Estimates for ideal, clean interfaces

crystal  functional  remark  work of separation [J/m²]
I41md TaP(001) on P63/mmc Be(10-11)  estimated r²SCAN+rVV10  -  4.5
Pm-3m CuAu3(100) on Fm-3m SnF3(100)  estimated r²SCAN+rVV10  this method failed a lab check: work of separation  0.6
InGaO3(10-12) [P6_3/mmc]/BaHI(001) [P4/nmm] interface  estimated r²SCAN+rVV10  -  0.52
ScB2(0001) [P6/mmm]/Pt3Si(11-1) [C2/m] interface  estimated r²SCAN+rVV10  -  4.96